Q: What does ML-r2SCAN give for intermetallic K3Ag3Bi2 in R-3m (temperature: 300)?
A: The average LTC at 300 K excluding isotope scattering, from r2SCAN Boltzmann transport calculations is 0.51 W/(m K).

Q: What does ML-HSE06 give for lanthanum iridium silver germanide (La2Ir3AgGe4) in P-4m2?
A: The predicted band-gap energy is 0.00 eV.